Estimates, from a fitted model

# ML-estimated Debye temperature Θ_D [kelvins]; ML-estimated shear modulus [gigapascals]
FeMn₂As₂ 293, 39.9
CeCu₄P 301, 49.1
La3S3O2 297, 36.3
NaCu₃Bi₄O₁₂ 350, 53
Cu₈Nb₃ 352, 62
Er6Br7 (space group C2/m) 179, 17.3
MgCrFeCoNi 379, 59
Ni2Hg2H2W2O11 280, 35.8